Estimated by a model fitted to DFT

When Sr(001) on top of YB-terminated YB2(11−21) (aluminium diboride structure) is calculated with ML-estimated r²SCAN+rVV10 (remark: this method has passed no lab check, and failed one on pairs that react), the reversible work per unit area to separate the interface into two free surfaces is 1.59 J/m².
When a film of TaTe2(20-1) on CrB4(001) is calculated with ML-estimated r²SCAN+rVV10, the work per unit area to separate the interface into two free surfaces is 1.06 J/m².
We ran ML-estimated r²SCAN+rVV10 on Zn(0001) on top of Cu2O(111) (cuprite structure) (remark: this method failed a lab check: a work of adhesion's change between two substrates) and found that its reversible work per unit area to separate the interface into two free surfaces is 1.3 J/m².
We ran ML-estimated r²SCAN+rVV10 on a film of Ba2PbO4(001) on AlInAs2(001) [zincblende (100)] and found that its work per unit area to separate the interface into two free surfaces is 1.11 J/m².
We ran ML-estimated r²SCAN+rVV10 on a film of Rh(100) on Bi2O2Se(112) (remark: this method failed a lab check: work of separation) and found that its work per unit area to separate the interface into two free surfaces is 2.14 J/m².
When a film of Re(10-11) on CaMg2N2(10-11) is calculated with ML-estimated r²SCAN+rVV10 (remark: this method failed a lab check: work of separation), the work per unit area to separate the interface into two free surfaces is 1.87 J/m².
When a film of Pt3Si(110) on MgAu(111) is calculated with ML-estimated r²SCAN+rVV10, the work per unit area to separate the interface into two free surfaces is 2.6 J/m².
We ran ML-estimated r²SCAN+rVV10 on CuZn(110) on top of RuO2(101) (rutile structure) (remark: this method has passed no lab check, and failed one on pairs that react) and found that its reversible work per unit area to separate the interface into two free surfaces is 1.97 J/m².
We ran ML-estimated r²SCAN+rVV10 on a film of Y2BiO2(101) on TiAl3(112) and found that its work per unit area to separate the interface into two free surfaces is 1.34 J/m².
We ran ML-estimated r²SCAN+rVV10 on a film of Pd(111) on LiTa3O8(110) (remark: this method failed a lab check: work of separation) and found that its work per unit area to separate the interface into two free surfaces is 0.67 J/m².
When a film of hexagonal Co(0001) on TiAl(101) is calculated with ML-estimated r²SCAN+rVV10, the work per unit area to separate the interface into two free surfaces is 4.41 J/m².
When a film of cubic TaN(100) on GaSb(110) is calculated with ML-estimated r²SCAN+rVV10 (remark: this method failed a lab check: work of separation), the work per unit area to separate the interface into two free surfaces is 1.27 J/m².
We ran ML-estimated r²SCAN+rVV10 on a film of TiGa3(112) on ZrPtGe(101) and found that its work per unit area to separate the interface into two free surfaces is 2.78 J/m².
When I4/mcm W2B(211) on P21/c HfO2(111) is calculated with ML-estimated r²SCAN+rVV10 (remark: this method failed a lab check: work of separation), the work per unit area to separate the interface into two free surfaces is 1.85 J/m².
We ran ML-estimated r²SCAN+rVV10 on P42/mnm RuO2(100) on P212121 BaSiO3(001) (remark: this method failed a lab check: work of separation) and found that its work per unit area to separate the interface into two free surfaces is 1 J/m².
We ran ML-estimated r²SCAN+rVV10 on Pm-3m HoTl(100) on Ibam Ba2ZnBi2(010) (remark: this method failed a lab check: work of separation) and found that its work per unit area to separate the interface into two free surfaces is 1.28 J/m².